Machine-learning estimates, not calculations

m-HfO2, La(Hf)-Ba(Hf) pair by ML-predicted HSE06 hybrid DFT → binding energy (positive if they attract) (Fermi level at mid-gap) -0.08 eV
β-Ga2O3 in C2/m, Ga(i)-W(Ga) pair by surrogate HSE06 hybrid DFT → binding energy (positive if they attract) (W_Ga(+2) + Ga_i(+3) → W_Ga–Ga_i(+5)) -1.75 eV
2H-Se2W in P63/mmc, Mo(W)-Li(W) pair by ML-HSE06 hybrid DFT (remark: shallow levels aren't counted) → transition level above valence band (0/-1) 0.37 eV
diamond cubic Si in Fd-3m, Ag on Si's site next to a vacancy of Si by surrogate HSE06 hybrid DFT (remark: shallow levels aren't counted) → transition level above valence band (+1/0) 0.14 eV
wurtzite AlN in P63mc, Mn(i)-Ti(Al) pair by estimated HSE06 hybrid DFT → binding energy (positive if they attract) (Fermi level at mid-gap) 0.28 eV
zinc-blende GaP in F-43m, C on P's site next to Ge on Ga's site by ML-predicted HSE06 hybrid DFT → binding energy (positive if they attract) (Fermi level at the conduction band's bottom) 0.56 eV
α-GaN, N(i)-Be(Ga) pair by estimated HSE06 hybrid DFT → binding energy (positive if they attract) (Be_Ga(-1) + N_i(+1) → Be_Ga–N_i(0)) 1.59 eV
4H-CSi, O(C)-Lu(C) pair by ML-predicted HSE06 hybrid DFT (remark: shallow levels aren't counted) → transition level above valence band (+1/0) 2.35 eV
anatase O2Ti in I41/amd, K(i)-In(Ti) pair by ML-HSE06 hybrid DFT → binding energy (positive if they attract) (In_Ti(-1) + K_i(+1) → In_Ti–K_i(0)) 0.18 eV
cubic BAs in F-43m, C on As's site next to Cu on B's site by ML-HSE06 hybrid DFT → binding energy (positive if they attract) (between neutral defects) 1.18 eV
beta-Si3N4 in P63/m, Al on Si's site next to Ta on Si's site by ML-estimated HSE06 hybrid DFT → binding energy (positive if they attract) (Al_Si(-1) + Ta_Si(0) → Al_Si–Ta_Si(-1)) 0.08 eV
zinc-blende AsGa in F-43m, Ta(Ga)-C(Ga) pair by ML-HSE06 hybrid DFT (remark: shallow levels aren't counted) → transition level above valence band (+1/0) 1.12 eV